cubic Ga12CoDy4 in Im-3m, No. 229 was studied in ML-r²SCAN (remark: 4f moments left out), where its volume scaling exponent of the magnetic moment equals 4.36.
ZrFe2Cl9 in C2/m was studied in ML-r2SCAN+U+rVV10, where its volume scaling exponent of the magnetic moment equals 0.05.
Within ML-r²SCAN, monoclinic Ca2EuP2 in C2/m, No. 12 is found to have a volume scaling exponent of the magnetic moment of 0.02.
orthorhombic VMnHgO4 in Cmcm, No. 63 was studied in ML-r2SCAN+U, where its volume scaling exponent of the magnetic moment equals 0.07.
tetragonal VTa4Si3 in I4/mcm, No. 140 was studied in ML-r²SCAN, where its volume scaling exponent of the magnetic moment equals 6.86.
trigonal Ga2FeF9 in P-3m1, No. 164 was studied in ML-r2SCAN+U, where its volume scaling exponent of the magnetic moment equals 0.00.
Within ML-r²SCAN, monoclinic Fe2Y2La2Si5 in C2/m, No. 12 is found to have a volume scaling exponent of the magnetic moment of 1.13.
TaSnV2O6 in R3 was studied in ML-r2SCAN+U, where its volume scaling exponent of the magnetic moment equals 0.23.
Within ML-r²SCAN, orthorhombic AlNiCu2 in Pmmn, No. 59 is found to have a volume scaling exponent of the magnetic moment of 4.90.
Within ML-r²SCAN, NbCrP in Pnma is found to have a volume scaling exponent of the magnetic moment of 2.71.
Within ML-r²SCAN, tetragonal CuTaLa2As in P4/mmm, No. 123 is found to have a volume scaling exponent of the magnetic moment of 4.03.
rhombohedral Pt2Ru3Ni3InNb3 in R-3m, No. 166 was studied in ML-r²SCAN, where its volume scaling exponent of the magnetic moment equals 4.69.